Estimates for ideal, clean interfaces

[ML-r2SCAN+rVV10] Pnma LaYO3(100) on F-43m BAs(110): work of separation = 1.4 J/m²